Estimated by a model fitted to DFT

Ti₃Al(0001) (P6₃/mmc)/MoP(0001) (P-6m2) interface | ML-estimated r2SCAN+rVV10 | work of separation 5.17 J/m²
Ir₂Si(100) (Pnma)/Co(110) (Fm-3m) interface | ML-estimated r2SCAN+rVV10 | work of separation 4.64 J/m²
Al₂O₃(0001) (R-3c)/SrZn₂As₂(0001) (P-3m1) interface | ML-estimated r2SCAN+rVV10 | work of separation 0.97 J/m²
ZrSi(111) (Cmcm)/TaB₂(0001) (P6/mmm) interface | ML-estimated r2SCAN+rVV10 | work of separation 4.2 J/m²
Nb₃Pt(110) (Pm-3n)/BaMgF₄(010) (Cmc2₁) interface | ML-estimated r2SCAN+rVV10 (remark: this method failed a lab check: work of separation) | work of separation 1.15 J/m²
Pm-3m ScAl3(111) on Fm-3m LaP(100) | ML-estimated r2SCAN+rVV10 (remark: this method failed a lab check: work of separation) | work of separation 1.28 J/m²
TlI(010) (Cmcm)/BaTiO₃(210) (P4mm) interface | ML-estimated r2SCAN+rVV10 | work of separation 0.63 J/m²
Sr₂Ru₃O₁₀(10-1) (C2/m)/HfN(100) (Fm-3m) interface | ML-estimated r2SCAN+rVV10 | work of separation 4.38 J/m²
SnO₂(100) (rutile structure) with an In(101) overlayer | ML-estimated r2SCAN+rVV10 (remark: this method failed a lab check: a work of adhesion's change between two substrates) | work of separation 1.01 J/m²
Ni₃Sn₄(001) (C2/m)/SrS₂(001) (I4/mcm) interface | ML-estimated r2SCAN+rVV10 (remark: this method failed a lab check: work of separation) | work of separation 1.57 J/m²
Co₂B(101) (I4/mcm)/CoAl(110) (Pm-3m) interface | ML-estimated r2SCAN+rVV10 | work of separation 4.37 J/m²
R-3 MgPdF6(01-12) on R-3 MgTiO3(01-12) | ML-estimated r2SCAN+rVV10 | work of separation 0.91 J/m²
P63/mmc WS2(0001) on I41/a CaWO4(101) | ML-estimated r2SCAN+rVV10 | work of separation 0.34 J/m²
Pd(110) (Fm-3m)/LaMg(110) (Pm-3m) interface | ML-estimated r2SCAN+rVV10 | work of separation 4.36 J/m²
Pm-3m ThRh3(111) on Fm-3m NiSi2(111) | ML-estimated r2SCAN+rVV10 | work of separation 3.64 J/m²
6H SiC(0001)B/B₆P(0001) (R-3m) interface | ML-estimated r2SCAN+rVV10 | work of separation 5.79 J/m²